Estimated by a model fitted to DFT

Calculations on the S–F complex (SC–FSi) in 3C-SiC (space group No. 216) with estimated HSE06 (remark: shallow levels aren't counted) yield a transition level ε(3+/2+) measured from the VBM of 0.56 eV.
Calculations on interstitial Be next to interstitial F in monoclinic HfO2 (space group P21/c) with ML-estimated HSE06 yield an E<sub>bind</sub> for neutral pair from neutral constituents (isolated defects minus complex) of 3.32 eV.